Surrogate-model predictions

Q: What does ML-estimated r2SCAN+rVV10 give for PdCu₃(110) (Pm3̄m) on Ni₃Se₂(011̄2) (R32)?
A: The separation work is 1.9 J m⁻².

Task: estimate the ML-estimated r2SCAN+rVV10 result for MoO₂(100) (P4₂/mnm) on Sr₂Sn(100) (Pnma) (remark: this method failed a lab check: work of separation).
Answer: separation work 1.6 J m⁻²

Task: estimate the ML-estimated r2SCAN+rVV10 result for La(110) (Fm3̄m) on HfO₂(010) (Pbca) (remark: this method failed a lab check: work of separation).
Answer: separation work 1.7 J m⁻²

Q: What does ML-estimated r2SCAN+rVV10 give for F-43m AlAs(111)B on I4122 CdAs2(100)?
A: The separation work is 1.2 J m⁻².